Machine-learning estimates, not calculations

Calculations on the Hf-terminated aluminium diboride-type HfB2 (0001)/Al (001) interface with ML-estimated r2SCAN+rVV10 (remark: this method has passed no lab check, and failed one on pairs that react) yield a W_sep of 4.04 J/m². With ML-estimated r2SCAN+rVV10, we obtain for IrGe (001) [Pnma]/TaIr3 (100) [Pm-3m] a W_sep of 4.44 J/m². With ML-estimated r2SCAN+rVV10, we obtain for P63/mmc Ti(0001) on Pm-3m NdCd(111) a W_sep of 2.77 J/m². With ML-estimated r2SCAN+rVV10, we obtain for Li (111) [Im-3m]/LaNi2 (111) [Fd-3m] a W_sep of 1.66 J/m². Calculations on Pt2Si (101) [I4/mmm]/Ru5Si3 (010) [Pbam] with ML-estimated r2SCAN+rVV10 yield a W_sep of 3.06 J/m². Calculations on I4/mmm TiAl3(101) on I41md NbAs(001) with ML-estimated r2SCAN+rVV10 yield a W_sep of 4.28 J/m². With ML-estimated r2SCAN+rVV10, we obtain for Fm-3m Pt(100) on Pm-3m LaAlO3(100) (remark: this method failed a lab check: work of separation) a W_sep of 1.87 J/m². Calculations on PdTe (0001) [P6_3/mmc]/MgF2 (110) [P4_2/mnm] with ML-estimated r2SCAN+rVV10 (remark: this method failed a lab check: work of separation) yield a W_sep of 0.24 J/m².